Estimated by a model fitted to DFT

Q: What does ML-predicted HSE06 give for substitutional Ga on the Al site immediately neighbouring C on the O sublattice in theta-Al2O3 (remark: shallow levels aren't counted)?
A: The thermodynamic +3/+2 level above the valence band is 1.6 eV.

Q: What does ML-predicted hybrid DFT (HSE06) give for Te on C's site next to interstitial vanadium (V, which isn't a vacancy) in 4H-SiC (space group P63mc) (remark: shallow levels aren't counted)?
A: The (+/2+) defect level above the top of the valence band is 1.67 eV.

Task: estimate the ML-predicted HSE06 result for the Ge_Zr substitutional defect directly beside Cr at an interstitial site in monoclinic ZrO2 (remark: shallow levels aren't counted).
Answer: ε(-1/-2) referenced to the valence band edge 4.48 eV

Task: estimate the ML-predicted HSE06 result for the P_Hf-Mn_i pair in polar orthorhombic HfO2 (remark: shallow levels aren't counted).
Answer: thermodynamic charge transition level (+4/+3) from the valence band 2.16 eV